A fitted model's guesses (not first-principles results):

We ran ML-r2SCAN+rVV10 with HSE06 band edges on Co at the Ga position (Co_Ga) in Ga2TeS2 (space group #9) (remark: further charges may be stable) and found that its (-/0) CTL above the VBM is 0.69 eV.
When SrPt on amorphous Al2O3 is calculated with ML-r2SCAN (remark: a learned potential made the glass; this method failed a lab check), the effective work function (EWF) is 3.35 eV.